Surrogate-model predictions

## hexagonal BN, Mg on B's site next to Sn on B's site
ML-HSE06 results
remark: shallow levels aren't counted
CBM-referenced depth of ε(0/-2): 1.31 eV

## CaF2 [Fm-3m], Cl interstitial beside P replacing a F atom
ML-HSE06 results
remark: shallow levels aren't counted
+6/+5 thermodynamic level below the CBM: 8.49 eV

## wurtzite GaN, Ta_Ga-H_i complex
estimated HSE06 results
remark: shallow levels aren't counted
charge transition level (+3/+1) below the conduction band minimum: 1.57 eV

## 4H-SiC, nearest-neighbor pair of Co on the Si site and a Co atom occupying a C site
surrogate HSE06 results
remark: shallow levels aren't counted
-2/-3 level below the conduction band minimum: 0.09 eV

## monoclinic HfO2, Ba on Hf's site next to interstitial K
estimated HSE06 results
remark: shallow levels aren't counted
+1/-1 transition level relative to the CBM (downward): 4.3 eV

## monoclinic ZrO2, 1NN complex of a single Ba atom replacing Zr with one Sr atom in place of a host Zr atom
estimated HSE06 results
remark: shallow levels aren't counted
transition level below conduction band (0/-2): 3.62 eV

## HfZrO4 [Pc], nearest-neighbor pair of an O_Zr substitution and nitrogen on the oxygen site, an ordered alloy
ML-estimated HSE06 results
remark: shallow levels aren't counted
charge transition level (-1/-3) below the conduction band minimum: 2.04 eV

## beta-Ga2O3, Ge_Ga-Se_O pair
surrogate HSE06 results
remark: shallow levels aren't counted
depth of the +3/+1 level below the CBM: 3.21 eV

## bulk 2H-WS2, N atom occupying a S site next to a Si atom occupying a W site
estimated HSE06 results
remark: shallow levels aren't counted
ε(0/-1) measured down from the conduction band edge: 1.29 eV

## HfSiO4 [I41/amd], Al_Si-Nb_Si complex
estimated HSE06 results
remark: shallow levels aren't counted
distance of the 0/-1 level below the conduction band: 2.26 eV

## quartz-type GeO2, C_O substitutional defect directly beside one P atom in place of a host Ge atom
ML-estimated HSE06 results
remark: shallow levels aren't counted
depth of the +3/+1 level below the CBM: 3.94 eV

## C [Fd-3m], interstitial Cl paired with N on the C sublattice at nearest-neighbour distance
ML-predicted HSE06 results
remark: shallow levels aren't counted
charge transition level (+1/0) below the conduction band minimum: 3.34 eV

## wurtzite AlN, Ti_Al-Mn_i complex
ML-HSE06 results
remark: shallow levels aren't counted
transition level below conduction band (+2/+1): 3.2 eV

## tetragonal SrTiO3, Al substituting for Ti and In occupying one Sr site on neighbouring sites
ML-estimated HSE06 results
remark: shallow levels aren't counted
transition level below conduction band (+2/0): 2.98 eV

## zincite (ZnO), Ga on Zn's site next to Si on O's site
ML-HSE06 results
remark: shallow levels aren't counted
distance of the +5/+3 level below the conduction band: 2.4 eV

## orthorhombic Si2N2O, one Cr atom in an interstitial position and interstitial Li side by side
estimated HSE06 results
remark: shallow levels aren't counted
charge transition level (+2/+1) below the conduction band minimum: 4.07 eV

## silicon, H on Si's site next to interstitial H
ML-predicted HSE06 results
remark: shallow levels aren't counted
-1/-2 thermodynamic level below the CBM: 0.03 eV

## bixbyite Y2O3, La substituting for Y paired with a Li interstitial
ML-predicted HSE06 results
remark: shallow levels aren't counted
charge transition level (0/-1) below the conduction band minimum: 0.27 eV